Properties predicted by machine learning (not calculations).

ML-PBEsol run on O5 Pa1 Si1 Tl1 (P2_1/m) finished: bulk modulus = 58 GPa
ML-r2SCAN+rVV10 run on Ag2 Au1 Li1 Se3 (P2_12_12_1) finished: bulk modulus = 43 GPa
ML-LDA run on La1 Rh1 Sr2 (Cmcm) finished: bulk modulus = 27 GPa
ML-r2SCAN run on Cu5 Pd6 Zn1 (Cmmm) finished: bulk modulus = 172 GPa